Machine-learning estimates, not calculations

[surrogate r2SCAN+rVV10] hexagonal WC(10-10)/cubic GaSb(111)B (remark: this method failed a lab check: work of separation): ideal work of separation (W_sep) = 1.65 J m⁻²
[surrogate r2SCAN+rVV10] Ta(110) on top of Ca-ended orthorhombic perovskite-structured CaTiO3(010) (remark: this method failed a lab check: a work of adhesion's change between two substrates): separation work = 1.69 J m⁻²
[surrogate r2SCAN+rVV10] trigonal Ti2O(0001)/trigonal AgScSe2(10-10) (remark: this method failed a lab check: work of separation): ideal work of separation (W_sep) = 2.74 J m⁻²
[surrogate r2SCAN+rVV10] Pnma Ru4Si3(001) on P63/mmc Pt2B(0001): ideal work of separation (W_sep) = 3.73 J m⁻²
[surrogate r2SCAN+rVV10] Fm-3m NaI(100) on Amm2 BaTiO3(100): ideal work of separation (W_sep) = 0.42 J m⁻²
[surrogate r2SCAN+rVV10] hexagonal PtSn(10-10)/cubic NbC(100): ideal work of separation (W_sep) = 1.22 J m⁻²
[surrogate r2SCAN+rVV10] R-3m Ba3As2O8(01-12) on Fd-3m MgAl2O4(110): ideal work of separation (W_sep) = 1.58 J m⁻²
[surrogate r2SCAN+rVV10] Li(110) on top of Ti-ended 211 MAX-structured Ti2SnC(0001) (remark: this method has passed no lab check, and failed one on pairs that react): separation work = 2.04 J m⁻²
[surrogate r2SCAN+rVV10] tetragonal Sr4P2O(101)/trigonal AlPO4(0001): ideal work of separation (W_sep) = 2.16 J m⁻²
[surrogate r2SCAN+rVV10] C49 ZrSi2(021)/rhombohedral Bi2Te2Se(0001) (remark: this method failed a lab check: work of separation): ideal work of separation (W_sep) = 0.52 J m⁻²
[surrogate r2SCAN+rVV10] bcc W(111)/trigonal NiTe2(0001): ideal work of separation (W_sep) = 2.51 J m⁻²
[surrogate r2SCAN+rVV10] Fm-3m LaH2(111) on Pm-3m Pd3Sn(110): ideal work of separation (W_sep) = 2.64 J m⁻²